Approximate values from a learned model for materials that may not exist

When potassium bismuthate (Pccn, no. 56) is calculated with ML-r2SCANh, the static ε_r is 11.1.

When AlS4SrY (P2_1/m, no. 11) is calculated with ML-HSEsol, the static ε_r is 13.6.

We ran ML-r²SCAN on N4Si2Ti (P2_1/m, no. 11) and found that its static ε_r is 11.4.

When BiGa6Mn3S14Tl (P2_1/c, no. 14) is calculated with ML-r2SCAN and r2SCAN+rVV10, the static ε_r is 16.0.

When Cd2Bi2O5 (Pnma) is calculated with ML-r2SCAN+U and HSE06, the static ε_r is 14.9.

We ran ML-r2SCAN+U and HSE06 on manganese(III) oxychloride (C2/m, no. 12) and found that its static ε_r is 8.2.

We ran ML-PBEsol+U on ErIO (P4/nmm, no. 129) and found that its static ε_r is 12.1.

We ran ML-r²SCAN on Cs4O9Re2 (P1, no. 1) and found that its static ε_r is 6.9.